Formula  Symmetry  Case  Method  Remark  Result
TiScLaBaO6  Pc  -  ML-r2SCAN  -  high-frequency dielectric constant 5.07
a-Ta0.79Sr0.21O1.115N0.713  -  -  ML-r2SCAN+rVV10  a learned potential made the glass  mass density ρm 7.82 g/cc
CaGa3O13P3  P2_1/m  -  ML-r2SCAN+U and HSE06  -  εs 7.6
PdH on AlGaN2(10-10)  -  -  ML-r2SCAN  -  energy per unit interface area 0.97 J/m^2
CuAu(101)–LaOCl(001) interface  -  -  ML-r2SCAN+rVV10 with HSE06 band edges  -  n-type barrier height 2.08 eV
1L-InSe on a RuAl(110) electrode  -  -  ML-r2SCAN+rVV10 with HSE06 band edges  this method failed a lab check  n-type barrier height 0.84 eV
Cd2Na3Br7 (111) surface  Cmc2_1  -  ML-r2SCAN  -  surface energy 0.19 J/m^2
CaMgSe2  R3m  -  ML-r2SCAN  -  hole eff. mass 0.88 m0
Al5AgSe4S4  P-42m  for T = 300 K  ML-r2SCAN  -  κL (isotopically pure) 2.94 W/mK
interface of InAs with In0.375Al0.25Ga0.375As grown on InP(110)  -  -  ML-HSE06 with spin–orbit coupling  this method failed a lab check  conduction band offset (In0.375Al0.25Ga0.375As relative to InAs) 0.32 eV
Zn4Ga2N  I41/amd  (001) surface  ML-r2SCAN  -  surface energy 0.82 J/m^2
Pa10Sc5MgHf6  P4/mmm  -  ML-r2SCAN  -  estimated band gap Eg 0.00 eV
SnSiS3 (010) surface  P2_1/c  from the bulk band edges  ML-r2SCAN+rVV10  -  ionization potential 5.78 eV
a-(SnO2)0.772(In2O3)0.087(TiO2)0.141  -  -  ML-r2SCAN  a learned potential made the glass  zero-frequency dielectric constant 15.8
Ag3AsP2O9  C2/m  -  ML-r2SCAN  -  bulk modulus B0 68 GPa
Ir5Zr4Rb  R-3m  -  ML-r2SCAN  -  bulk modulus B0 77 GPa
CaTa2Sc2  I4/mmm  -  ML-r2SCAN  -  plasma energy 3.05 eV
Ni2Ge in contact with CdZnTe2(001)  -  -  ML-r2SCAN  -  energy per unit interface area 1.15 J/m^2
PbLaLiO4  P2_1/c  -  ML-r2SCAN  -  estimated band gap Eg 2.13 eV
CaMg2As2  P-3m1  Mg on As's site  ML-HSE06  further charges may be stable  E(+/0) - E_VBM 1.26 eV
V2Zn4O9  P2_1  fluorine incorporated on the oxygen sublattice  an ML model of the study of a defect (r2SCAN, against HSE06's band edges)  further charges may be stable  defect formation energy at mid-gap under the most favorable growth conditions -0.16 eV
CoCa2H6  Fm-3m  -  ML-r2SCAN  -  estimated band gap Eg 0.00 eV
Ni2ScB2C  I4/mmm  neutral carbon vacancy, at the C-rich extreme  ML-r2SCAN  -  formation enthalpy 0.43 eV
a-Ge30Si16As10Te44  -  -  ML-r2SCAN+D3  a learned potential made the glass  formation energy 0.08 eV atom⁻¹
PtTiHf2 (100) surface  P4/mmm  -  ML-r2SCAN  -  surface energy 2.01 J/m^2
C7H12ClNO3S  P-1  -  ML-r2SCAN+rVV10, averaged at 300 K  -  direction-averaged hole mass 11.0 m0
Zn0.1875Cd0.8125Se/AlSb on AlAs(001)  -  -  ML-HSE06 with spin–orbit coupling  this method failed a lab check  conduction band offset (AlSb relative to Zn0.1875Cd0.8125Se) 0.68 eV
a-As25Te19Se56  -  -  ML-r2SCAN+rVV10  a learned potential made the glass  formation energy 0.03 eV atom⁻¹
MgSiAs2  I-42d  antisite magnesium on the silicon sublattice  ML-r2SCAN with HSE06 band edges  further charges may be stable  E(0/−) - E_VBM 0.21 eV
SnRbSb (211) surface  P4/nmm  -  ML-r2SCAN  -  surface energy 0.21 J/m^2
Cr2LaAu  Fm-3m  -  ML-r2SCAN  -  bulk modulus B0 78 GPa
GeAs2O4 (01-15) surface  R-3m  -  ML-r2SCAN+D4  -  ionization potential 5.62 eV